# Surrogate-model predictions for materials that may not exist

ML-r²SCAN gives Ag3Ni4Co2Ti6 (P4/nmm, No. 129) a formation enthalpy of -0.28 eV per atom.

ML-r²SCAN+rVV10 predicts that Ba3Mg5Ge2WS4 (I4mm, No. 107) has a G-modulus of 34.1 GPa.

ML-r²SCAN gives Ta2C on AlP(001) an interfacial energy σ of 1.21 J/m2.

ML-r²SCAN gives the Si(110)–Be5Au interface, with interfacial Al an interfacial energy σ of 0.84 J/m2.

ML-r²SCAN+rVV10 gives Cd(0001) on CaMoO4(112) (scheelite structure) (remark: this method failed a lab check) an interface separation energy of 0.41 J/m2.

ML-HSE gives Sc4AsO2 (Cccm, No. 66) a predicted band gap Eg of 0.00 eV.

ML-r²SCAN+rVV10 gives monoclinic Ni3Sn4(100) grown on cubic ZrIr3(111) (remark: this method failed a lab check) a work of separation per unit area of 3.57 J/m2.

an ML model of a learned potential predicts that glassy Ge–Si–Sb (5 at.% Ge, 80 at.% Si and 15 at.% Sb) has a ρ of 4.11 g cm⁻³.